formula  functional  remark  conduction band discontinuity ΔE_c (positive if higher in the second layer) [eV]
interface of KTa₀.₅Sb₀.₅O₃ with NaSbO₃ grown on KTa₀.₅Nb₀.₅O₃(001)  an ML model of a dielectric-dependent hybrid with spin–orbit coupling  this method failed a lab check  -2.29